Task: estimate the ML-r2SCAN+rVV10 with HSE06 band edges result for the β-NaFeO2-structured LiGaO₂(010)–Cr(110) interface.
Answer: Schottky barrier Φn 0.96 eV

Q: What does an ML model of the study of adsorption in HSE06 (starting from r2SCAN's structures) give for the Ca₁₂MgTiGa₂Pd₁₂(0001) surface in P3̄m1?
A: The oxygen adsorption energy calculated with the HSE06 hybrid functional is -1.39 eV.

Task: estimate the ML-r2SCAN with hybrid band edges result for the TiN₀.₅₂O₁.₂₂/single-layer MoS₂ interface (remark: a learned potential made the glass; this method failed a lab check).
Answer: CBO (barrier for electrons) 0.32 eV

Task: estimate the ML-r2SCAN result for Y₂O(TeO₃)₂ in P4₂/ncm (evaluated at temperature T = 300 K).
Answer: lattice thermal conductivity κ_pure of isotopically pure material 2.40 W/mK

Task: estimate the ML-r2SCAN result for a neutral Zr vacancy defect in Zr₁₀Zn₃Bi₃ in P6̄2m (zirconium chemical potential at its upper limit).
Answer: formation energy 1.37 eV

Q: What does ML-r2SCAN give for GeAsN₃ in Cc (evaluated at temperature T = 300 K)?
A: The lattice thermal conductivity κ_pure of isotopically pure material is 32.1 W/mK.

Task: estimate the ML-r2SCAN result for CaMgIn5 in I-42m.
Answer: elastic shear modulus 12.2 GPa

Q: What does ML-DD-r2SCANH with spin-orbit coupling give for RbEuAs₂P₂O₁₂ in P1?
A: The predicted bandgap energy is 4.75 eV.

Task: estimate the ML-r2SCAN with HSE06 band edges result for a Mn-on-Sc substitution in AgScSe₂ in P3̄m1 (remark: further charges may be stable).
Answer: (0/−1) charge transition level above the VBM 0.29 eV

Q: What does ML-r2SCAN give for NaCd₂GaTe₄ in Pmn2₁?
A: The E_form is -0.62 eV atom⁻¹.

Task: estimate the ML-r2SCAN result for TaSb3V4O20 in Pm.
Answer: high-frequency dielectric constant ε∞ (r2SCAN) 3.93

Task: estimate the ML-r2SCAN with hybrid band edges result for the Ti₀.₂Zr₀.₈O₂/GaN interface (remark: a learned potential made the glass; this method failed a lab check).
Answer: CBO (barrier for electrons) 1.08 eV

Task: estimate the ML-r2SCAN+rVV10 result for melt-quenched amorphous B-S-Sn-Te (23 at.% S, 8 at.% Sn and 7 at.% Te, balance B) (remark: a learned potential made the glass).
Answer: formation energy -0.13 eV atom⁻¹

Task: estimate the ML-r2SCAN+rVV10 result for the ZnGa₂S₄(110) surface in I4̄.
Answer: IP 6.45 eV

Q: What does ML-HSE06 give for a Br-on-S substitution in LaCuOS in P4/nmm (remark: further charges may be stable)?
A: The (0/−1) charge transition level above the VBM is 2.36 eV.

Task: estimate the ML-r2SCAN result for melt-quenched amorphous silicon germanium aluminum calcium oxide (Si₀.₆₄Ge₀.₁₉Al₀.₁₃Ca₀.₀₄O₁.₈₉₅) (remark: a learned potential made the glass).
Answer: static relative permittivity εr 4.82

Task: estimate the ML model of a dielectric-dependent hybrid + spin-orbit coupling result for the β-Al₀.₂₅In₀.₅Ga₁.₂₅O₃–β-Ga₁.₇₅Al₀.₂₅O₃ heterointerface on a (010) β-Al₀.₇₅Ga₁.₂₅O₃ substrate (remark: this method failed a lab check).
Answer: conduction band step from β-Al₀.₂₅In₀.₅Ga₁.₂₅O₃ to β-Al₀.₂₅Ga₁.₇₅O₃ 0.65 eV

Q: What does ML-r2SCAN+rVV10 with HSE06 band edges give for Pm3̄m MgAg(110) on I4₁/a SrZnF₄(001) (remark: this method failed a lab check)?
A: The Schottky barrier Φn is 1.02 eV.

Q: What does ML-r2SCAN+U give for the (001) surface of Mn5H2F8 in C2/m (from the bulk band edges)?
A: The IP is 5.78 eV.

Task: estimate the ML-r2SCAN+rVV10 with HSE06 band edges result for Fm3̄m Pt(111) on P4₂/ncm AuI(001) (remark: this method failed a lab check).
Answer: Schottky barrier Φn 1.56 eV

Q: What does ML-r2SCAN+rVV10 with HSE06 band edges give for I4̄2d ZnSnAs₂(110) covered by R3̄c Al₂O₃(112̄3), fit 2?
A: The valence band step from ZnSnAs₂ to Al₂O₃ is -3.31 eV.

Q: What does ML-PBEsol give for ScNiCoSe₂ in I4̄m2?
A: The elastic shear modulus is 34.7 GPa.

Q: What does ML-r2SCAN+rVV10 give for a neutral Se vacancy defect in MgSe in F4̄3m (selenium chemical potential at its upper limit)?
A: The formation energy is 4.59 eV.

Q: What does ML-r2SCAN+rVV10 give for a Rh(100) contact to single-layer GaSe?
A: The work per unit area to rigidly separate the interface is 1.29 J/m^2.

Task: estimate the ML-r2SCAN result for the BaAg(SO₄)₂(100) surface in C2/m.
Answer: specific surface energy 0.36 J/m^2

Q: What does ML-r2SCAN+rVV10 with HSE06 band edges give for Fm-3m HoS(100) on Fm-3m Tl2PtCl6(110) (remark: this method failed a lab check; 4f levels left out)?
A: The Schottky barrier Φn is 0.28 eV.

Q: What does ML-r2SCAN give for the Mg₂Sn₅Pt₇Au₄(133̄) surface in Cc?
A: The vacuum work function is 4.62 eV.

Task: estimate the ML-r2SCAN result for Y7In3Bi2 in Cmmm.
Answer: plasma frequency 2.03 eV

Q: What does ML-r2SCAN give for Pt₂Hf₄N₃ in P3̄m1?
A: The elastic shear modulus is 90 GPa.

Q: What does ML-r2SCAN give for La4Hf3O12 in P1?
A: The hole effective mass mh* is 7.6 mₑ.

Task: estimate the ML-r2SCAN result for the (001) surface of CuTi3O8 in P-1 (from the bulk band edges).
Answer: IP 7.34 eV

Task: estimate the ML-r2SCAN result for Mo3Si on AlGaN2(10-10).
Answer: interfacial energy 2.14 J/m^2